Surrogate-model predictions

surrogate r2SCAN+rVV10 gives a film of copper germanium selenide (010) on magnesium silicide (110) an interfacial work of separation of 1.29 J/m^2.
surrogate r2SCAN+rVV10 predicts that Ba(110) on N-ended Ta2N(11−21) (ε-Fe2N structure) (remark: this method has passed no lab check, and failed one on pairs that react) has an interfacial work of separation of 1.65 J/m^2.